HfNb₃C₂N₂(221̄) slab in #10
functional: ML-DFT (r2SCAN)
E_vac − EF: 3.2 eV

Cs₂Y₂ZrS₆ in #12
functional: ML-r2SCAN+rVV10
effective hole mass: 0.9 m_0

2L-TaWS₄
functional: ML-r2SCAN+rVV10
remark: this method failed a lab check
work of separation W_sep: 0.38 J/m²

AlN (0001̄)–LaRh₂ interface
functional: ML-r2SCAN with HSE06 band edges
remark: this method failed a lab check
electron barrier height: 2.6 eV

ZnTe₀.₃₁₂₅S₀.₆₈₇₅/Ge₀.₃₇₅Si₀.₆₂₅ on a (110) Ge substrate
functional: ML-HSE06 with spin–orbit coupling
remark: this method failed a lab check
valence-band edge of the first layer above that of the second layer: -0.8 eV

Sn₀.₁₂₅Ge₀.₈₇₅/ZnS₀.₂₅Se₀.₆₂₅Te₀.₁₂₅ on a (110) Ge substrate
functional: ML-HSE06 with spin–orbit coupling
remark: this method failed a lab check
valence-band edge of the first layer above that of the second layer: 1.7 eV

HfAl4C4 in P-3m1
functional: ML-hybrid DFT (HSE06)
estimated Eg: 0.0 eV

Zn0.75Mg0.25S0.0625Te0.9375/In0.6875Al0.25Ga0.0625P0.375Sb0.625 on GaSb(110)
functional: ML-HSE06 with spin–orbit coupling
remark: this method failed a lab check
conduction-band edge of the second layer above that of the first layer: -0.7 eV